Output of a DFT surrogate for possibly hypothetical materials:

## trigonal Mg₄Nb₂O₉(0001)/rhombohedral B₆As(10-11)
ML-r2SCAN+rVV10 with HSE06 band edges results
valence band offset (Mg₄Nb₂O₉ relative to B₆As): 0.08 eV